# Approximate values from a learned model for real and hypothetical materials (not simulated directly)

Calculations on melt-quenched amorphous Nb0.76Bi0.15Zn0.07W0.02O2.25 with ML-r²SCAN+rVV10 (remark: a learned potential made the glass) yield a Young's modulus of 64 GPa.